Estimates, from a fitted model

pretty sure the ML-estimated refractive index of CsBaCl3 is 1.6

pretty sure the ML-estimated refractive index of Al₀.₃₄Ga₀.₆₆As is 3.3